Properties predicted by machine learning for materials that may not exist.

When the (110) surface of BaSnO3 (space group Pm-3m) is calculated with ML-r2SCAN, the offset of occupied surface levels above the VB edge is 0.380 eV.
We ran ML-r2SCAN on PtAl6Ga2O8(100) surface (space group Fm-3m) and found that its offset of occupied surface levels above the VB edge is 0.427 eV.
We ran ML-r2SCAN on the (100) surface of NdBiO3 (space group Pnma) and found that its offset of occupied surface levels above the VB edge is 0.178 eV.
We ran ML-r²SCAN+U on trirutile-type NiTa2O6(100) surface and found that its offset of occupied surface levels above the VB edge is 0.345 eV.